Surrogate-model predictions

ML-HSE06 predicts that a defect pair of selenium at the carbon position and sulfur at the carbon position in 4H-SiC (P63mc, hexagonal) has a pairing energy ((S_C–Se_C)¹⁺ formed from S_C¹⁺ + Se_C⁰, isolated defects minus complex) of 0.21 eV.

estimated HSE06 gives a defect pair of a fluorine interstitial defect and phosphorus at the oxygen position in monoclinic HfO2 a pairing energy (neutral pair from neutral constituents, isolated defects minus complex) of 3.09 eV.

ML-predicted HSE06 predicts that O on N's site next to interstitial Li in wurtzite GaN (P63mc) (remark: shallow levels aren't counted) has a (2+/0) level relative to the valence band maximum of 3.09 eV.

ML-HSE06 predicts that a defect pair of gallium at the aluminum position and iron at the aluminum position in α-Al2O3 (remark: shallow levels aren't counted) has a (1+/0) level relative to the valence band maximum of 1.15 eV.